In$_{2}$Hg$_{3}$Ga$_{2}$S$_{2}$Cl$_{6}$ (P$\bar{1}$) by ML-HSEsol, of the electrons alone, at long wavelengths -> birefringence magnitude 0.478